the β-AlInₓGa₁₋ₓO₃ (x = 0.5)/β-(InₓGa₁₋ₓ)₂O₃ (x = 0.125) interface, strained to β-Al₀.₇₅In₀.₂₅GaO₃ (010) was studied in an ML model of a dielectric-dependent hybrid+SOC (remark: this method failed a lab check), where its ΔEv (β-AlIn₀.₅Ga₀.₅O₃ relative to β-In₀.₂₅Ga₁.₇₅O₃) equals -0.02 eV.
Within ML-r2SCAN+rVV10, a Ba(110) coating on Co2Si-type Ni₂Si(210) (remark: this method failed a lab check) is found to have a W_sep of 2.17 J/m^2.
Within ML-r²SCAN, CoCu₃NiGe₈ (I4/m, no. 87) is found to have a predicted Eg of 0.00 eV.
the Si₁₋ₓGeₓ (x = 0.25)/Si₁₋ₓGeₓ (x = 0.59375) interface, strained to Si₀.₅Ge₀.₅ (001) was studied in ML-HSE06+SOC (remark: this method failed a lab check), where its ΔEc (Si₀.₄₀₆₂₅Ge₀.₅₉₃₇₅ relative to Si₀.₇₅Ge₀.₂₅) equals 0.31 eV.
Within ML-HSE06+SOC, the AlₓGa₁₋ₓAs (x = 0.25)/InₓGa₁₋ₓP (x = 0.3125) interface, strained to GaAs (001) (remark: this method failed a lab check) is found to have a ΔEc (In₀.₃₁₂₅Ga₀.₆₈₇₅P relative to Al₀.₂₅Ga₀.₇₅As) of 0.07 eV.
amorphous silicon tantalum aluminum oxynitride (Ta/(Si+Ta+Al) = 0.36, Al/(Si+Ta+Al) = 0.14, N/(N+O) = 0.35) was studied in ML-HSE (remark: a learned potential made the glass), where its predicted band gap including tail states equals 3.40 eV.
Within ML-r²SCAN, Ru2MnGe (Fm-3m) is found to have a direction-averaged coefficient of linear thermal expansion (CLTE) at 300 K of 8.4 ×10⁻⁶ K⁻¹.
a stack with a mixed oxide of tantalum (50%) and tungsten (50%) between amorphous SiO₂ and amorphous HfO₂ at a coverage of 3.6×10¹⁴ cations/cm² was studied in ML-r²SCAN (remark: a learned potential made the glass; this method failed a lab check; the HfO2 is largely crystalline), where its Vth change equals -0.231 V.
LaMoN₃ (010) (Pna2₁, no. 33) (from the bulk band edges) was studied in ML-HSE, where its ionization potential equals 5.74 eV.
Within ML-HSE, interstitial Sn (Snᵢ) in MgSnP₁₄ (Pnma, no. 62) (remark: further charges may be stable) is found to have a (0/-1) charge transition level above the VBM of 1.63 eV.
Within ML-r2SCAN+rVV10 with HSE06 band edges, P4/nmm SnO(001) on F-43m GaSb(110) is found to have a ΔEv (SnO relative to GaSb) of -0.22 eV.
Within ML-G0W0 with spin-orbit coupling, Cs4PH2I3 (Fmm2) is found to have a predicted Eg of 4.48 eV.
Within ML-r²SCAN, Gd₃IrTe₂ (010) (P2₁/m, no. 11) is found to have an electron work function of 3.49 eV.
the interface between crystalline Mo₃CaN₄ and amorphous Al₂O₃, with 7 O/nm² at the interface was studied in ML-r²SCAN (remark: a learned potential made the glass; this method failed a lab check), where its EWF equals 5.14 eV.
P42/mnm Ti2N(210) on Pnnm InS(010) was studied in ML-r2SCAN+rVV10 (remark: this method failed a lab check), where its W_sep equals 3.00 J/m^2.
Within ML-HSE, Mn(OH)Br (101̄0) (P6₃mc, no. 186) (from the bulk band edges) is found to have an ionization potential of 6.89 eV.
Within ML-r2SCAN+rVV10 with HSE06 band edges, Bi(0001) on CaCO3(10−14) (calcite structure) is found to have an electron Schottky barrier of 3.75 eV.
CdSiS₃ (I4̄2d, no. 122) (temperature: 300) was studied in ML-r2SCAN+rVV10, where its average LTC at 300 K excluding isotope scattering, from r2SCAN Boltzmann transport calculations equals 3.6 W/m-K.
Within ML-r2SCAN+rVV10, Y₆NiS₅ (312̄) (C2/m, no. 12) is found to have a specific surface energy of 0.96 J/m^2.
amorphous Lu0.7Al0.3O0.91N0.39 on GaN was studied in ML-r2SCAN with hybrid band edges (remark: a learned potential made the glass; this method failed a lab check), where its ΔEc (Lu₀.₇Al₀.₃O₀.₉₁N₀.₃₉ relative to GaN) equals 1.15 eV.
Ir3Cd on amorphous SiO2 was studied in ML-r²SCAN (remark: a learned potential made the glass; this method failed a lab check), where its EWF equals 4.03 eV.
a bcc Mo(100)/cubic BaSnO₃(100) stack was studied in ML-r2SCAN+rVV10 with HSE06 band edges (remark: this method failed a lab check), where its electron Schottky barrier equals -0.63 eV.
Within ML-r2SCAN+rVV10, Pb₅Ti₆SnO₁₈ (Pmm2, no. 25) is found to have an effective mass of electrons of 1.46 m_0.
LiMnCrS₃ (R3c, no. 161) was studied in ML-r²SCAN, where its effective mass of a hole (m*h) equals 1.72 m_0.